Learned estimates of DFT results for materials that may not exist (not first-principles results).

orthorhombic Ca6Si9Ag4Sn2P3 [C222, No. 21] | ML-r2SCAN | imaginary dielectric function ε2 (interband only) at 2 eV: 14.5
Ag2ZrGe [P4/mmm] | ML-r2SCAN | R_min at the reflectivity dip: 44.7 %
VNiRhZr [P2/m] | ML-r2SCAN | Fermi-level spin polarization: 13 %
monoclinic potassium neodymium tantalum oxide KNd2TaO6 [C2/m, No. 12] | ML-r2SCAN | ⟨ωph⟩: 313 cm⁻¹